Surrogate-model predictions

Calculations on Pm-3m SmRh(111) on P63/mmc Co(0001) with surrogate r2SCAN+rVV10 yield a W_sep of 3.29 J m-2.
With surrogate r2SCAN+rVV10, we obtain for the orthorhombic ZrSi(010)/monoclinic Ni3Sn4(001) interface a W_sep of 2.25 J m-2.